Machine-learning estimates, not calculations

formula	space group	case	functional	remark	result
wurtzite aluminium nitride	P6₃mc, #186	complex of substitutional Cd on the Al site and a native Al interstitial	ML-HSE06	shallow levels aren't counted	transition level above valence band (0/-2) 5.58 eV
4H-carborundum	P6₃mc, #186	complex of substitutional Ga on the C site and substitutional O on the C site	ML-predicted HSE06	shallow levels aren't counted	transition level above valence band (+2/+1) 0.34 eV